Approximate values from a learned model for known or invented materials (not first-principles results).

Compound  Method  Remark  Effective work function [eV]
Ta₃Pd on amorphous HfO₂, with 4.5 O/nm² at the interface  ML-DFT-r2SCAN  a learned potential made the glass; this method failed a lab check  4.0
Y₃Os on amorphous HfSiO₄  ML-DFT-r2SCAN  a learned potential made the glass; this method failed a lab check  3.7
largely disordered Ni3Ti on amorphous ZrO2  ML-DFT-r2SCAN  a learned potential made the glass; this method failed a lab check  3.9
crystalline Bi₃OsN₄ on amorphous Al₂O₃  ML-DFT-r2SCAN  a learned potential made the glass; this method failed a lab check  4.1
TiIn on amorphous HfSiO₄  ML-DFT-r2SCAN  a learned potential made the glass; this method failed a lab check  4.2
crystalline W₃Ir on amorphous Al₂O₃, with 2 O/nm² at the interface  ML-DFT-r2SCAN  a learned potential made the glass; this method failed a lab check  4.6
Ir₃Sb on amorphous ZrO₂  ML-DFT-r2SCAN  a learned potential made the glass; this method failed a lab check  4.7
crystalline HfCuC2 on amorphous HfO2 with 2 O/nm² between them  ML-DFT-r2SCAN  a learned potential made the glass; this method failed a lab check  3.9
crystalline W3AlN4 on amorphous HfO2  ML-DFT-r2SCAN  a learned potential made the glass; this method failed a lab check  4.2
crystalline Ta₃HfN₄ on amorphous HfO₂, with 2 O/nm² at the interface  ML-DFT-r2SCAN  a learned potential made the glass; this method failed a lab check  5.0
W3Tc on amorphous HfO2 with 4.5 O/nm² between them  ML-DFT-r2SCAN  a learned potential made the glass; this method failed a lab check  4.3
largely disordered Mo3La on amorphous HfO2 with 7 O/nm² between them  ML-DFT-r2SCAN  a learned potential made the glass; this method failed a lab check  3.5
Cr3La on amorphous Al2O3  ML-DFT-r2SCAN  a learned potential made the glass; this method failed a lab check  3.4
crystalline PdC on amorphous HfO₂  ML-DFT-r2SCAN  a learned potential made the glass; this method failed a lab check  4.4
crystalline Sc3Sr on amorphous ZrO2  ML-DFT-r2SCAN  a learned potential made the glass; this method failed a lab check  3.4
largely disordered Hf₃Pd on amorphous HfO₂, with 4.5 O/nm² at the interface  ML-DFT-r2SCAN  a learned potential made the glass; this method failed a lab check  3.6